ML estimates for known or invented materials:

Formula  Space group  System  Theory  Remark  Result
orthorhombic C7La11Sc2Te3  No. 65  -  ML-r²SCAN  -  orientation-averaged linear expansion coefficient α(300 K) 9.5 ppm/K
PtGe/ZnO (10-10)  -  -  ML-r2SCAN with HSE06 band edges  this method failed a lab check  electron Schottky barrier 0.07 eV
a-Ge54La30Se16  -  -  ML-r2SCAN with HSE06's shift  a learned potential made the glass; this method failed a lab check  estimated E_g (Tauc) 1.55 eV
a-Hf10P9S72W9  -  -  ML-r²SCAN  a learned potential made the glass; the modulus is about 15% above a fully relaxed glass's  elastic modulus 23.6 GPa
monoclinic Mg3SSe2  No. 9  F_S defect  ML-HSE  further charges may be stable  (+1/0) charge transition level above the VBM 3.14 eV
monoclinic Cs3GeSe3  No. 15  (110) slab  ML-r2SCAN+rVV10  -  surface energy σ 0.29 J/m^2
amorphous Zr60La21Si19 oxide  -  -  ML-r2SCAN+rVV10  a learned potential made the glass  volumetric mass density 5.14 g cm⁻³
hexagonal Cr4Mo5Nb6Se8Te12  No. 176  V_Mo defect  ML-r2SCAN with HSE06 band edges  further charges may be stable  (0/-1) charge transition level above the VBM 0.43 eV
AgScO2 (0001) grown on Sb2Se3 (100)  -  -  ML-r2SCAN+rVV10 with HSE06 band edges  -  valence band offset (film relative to the substrate) 0.13 eV
rutile-type MgF2 (110)–Os (0001) interface  -  -  ML-r2SCAN+rVV10 with HSE06 band edges  -  electron Schottky barrier 3.28 eV
BeZn2HgMo4O16  I-4  -  an ML model of an optimally tuned hybrid with spin-orbit coupling  -  estimated E_gap 4.90 eV
a-HfO2 with a Sr3W overlayer  -  -  ML-r²SCAN  a learned potential made the glass; this method failed a lab check  effective gate work function φ_m,eff 3.25 eV
interface of Ba0.5Sr0.5TiO3 with CaHf0.75Ti0.25O3, strained to Ba0.5Ca0.5TiO3 (001)  -  -  an ML model of a dielectric-dependent hybrid+SOC  this method failed a lab check  valence band offset (first layer relative to the second layer) 0.64 eV
monoclinic lithium orthoniobate (Li3NbO4)  No. 13  -  ML-r²SCAN  -  estimated E_gap 4.46 eV
Al2O3 (0001) (corundum type)–La (001) interface  -  -  ML-r2SCAN+rVV10 with HSE06 band edges  -  electron Schottky barrier 3.26 eV
orthorhombic GaMgNO  No. 29  V_Ga defect  ML-HSE  further charges may be stable  (+1/0) charge transition level above the VBM 1.63 eV
cubic AsBa2Cl  No. 227  -  ML-HSE  -  formation enthalpy -1.88 eV/atom
cubic Ba4O19Ti6  No. 197  V_Ba (q = 0) defect, Ba-rich  ML-r²SCAN  -  formation energy E_f 9.48 eV
La3Sn7/3C-SiC (110)  -  -  ML-r2SCAN with HSE06 band edges  this method failed a lab check  electron Schottky barrier 0.65 eV
monoclinic Au2Te3Ti  No. 12  -  ML-r2SCAN+rVV10  -  formation enthalpy -0.38 eV/atom
monolayer MoS2 with an a-Be0.6Ge0.4O1.2N0.13 overlayer  -  -  ML-r2SCAN with hybrid band edges  a learned potential made the glass; this method failed a lab check  conduction band offset (insulator relative to the semiconductor) 1.63 eV
orthorhombic B14CaMg  No. 74  Ni_B defect  ML-r2SCAN with HSE06 band edges  further charges may be stable  (+1/0) charge transition level above the VBM 0.67 eV
Nb5Zn3FeNiMo4  P4/mmm  -  ML-r²SCAN  -  ω_p 3.37 eV
C11H11I2N3O3  P1  -  ML-r2SCAN+rVV10  -  estimated E_gap 2.51 eV